Estimates for ideal, clean interfaces

film of LaSn3(100) on InGaN2(010) [wurtzite (10-10)] by ML-r2SCAN+rVV10 (remark: this method failed a lab check: work of separation) -> work of separation 1.92 J/m²
film of Ta2N(11-2-1) on Cu2CdSiTe4(110) by ML-r2SCAN+rVV10 (remark: this method failed a lab check: work of separation) -> work of separation 1.91 J/m²